WO3(−101) covered by Ni(001); ML-r²SCAN+rVV10 (remark: this method failed a lab check); work of separation (WoS): 1.06 J/m2